Estimated by a model fitted to DFT

ML-estimated r2SCAN+rVV10 predicts that the cubic Mg2Sn (111)/trigonal SrMg2Bi2 (0001) interface has an interface separation energy of 1.3 J/m².
ML-estimated r2SCAN+rVV10 predicts that the orthorhombic BaCu2S2 (001)/rhombohedral RbNdS2 (10-14) interface has an interface separation energy of 1.2 J/m².
ML-estimated r2SCAN+rVV10 predicts that the tetragonal CuAu (110)/cubic Mg3NF3 (100) interface (remark: this method failed a lab check: work of separation) has an interface separation energy of 1.1 J/m².
ML-estimated r2SCAN+rVV10 gives the MAX-phase Zr2InN (0001)/cubic NiAl (110) interface an interface separation energy of 4.1 J/m².
ML-estimated r2SCAN+rVV10 predicts that Im-3m Na(110) on Fd-3m C(110) (remark: this method failed a lab check: work of separation) has an interface separation energy of 1.6 J/m².
ML-estimated r2SCAN+rVV10 predicts that Pm-3n V3Sb(100) on P6/mmm YCo5(10-10) has an interface separation energy of 4.5 J/m².
ML-estimated r2SCAN+rVV10 predicts that the orthorhombic Ir2Si (001)/cubic Mg2Si (110) interface (remark: this method failed a lab check: work of separation) has an interface separation energy of 3.1 J/m².
ML-estimated r2SCAN+rVV10 gives the cubic Co2MnSi (110)/orthorhombic Cu3Sn (100) interface an interface separation energy of 2.9 J/m².
ML-estimated r2SCAN+rVV10 predicts that the hexagonal ZrB2 (11-20)/cubic ScB12 (110) interface has an interface separation energy of 4.5 J/m².
ML-estimated r2SCAN+rVV10 predicts that the tetragonal TiAl (101)/hexagonal MgB2 (0001) interface has an interface separation energy of 5.2 J/m².
ML-estimated r2SCAN+rVV10 gives Fm-3m Cs2GeF6(110) on P63/mmc GaS(0001) an interface separation energy of 0.2 J/m².
ML-estimated r2SCAN+rVV10 predicts that the cubic LaSn3 (100)/tetragonal TaP (001) interface has an interface separation energy of 3.7 J/m².
ML-estimated r2SCAN+rVV10 gives RuAl(110) on YTaO4(−111) (M′-fergusonite structure) (remark: this method failed a lab check: a work of adhesion's change between two substrates) a work of interfacial separation per unit area of 1.2 J/m².
ML-estimated r2SCAN+rVV10 gives the cubic HfW2 (100)/cubic SrO (100) interface (remark: this method failed a lab check: work of separation) an interface separation energy of 1.9 J/m².
ML-estimated r2SCAN+rVV10 gives the hexagonal close-packed Lu (10-11)/monoclinic TaSe3 (10-1) interface an interface separation energy of 3 J/m².
ML-estimated r2SCAN+rVV10 predicts that the trigonal SiTe2 (0001)/tetragonal Nb5Se4 (100) interface has an interface separation energy of 0.4 J/m².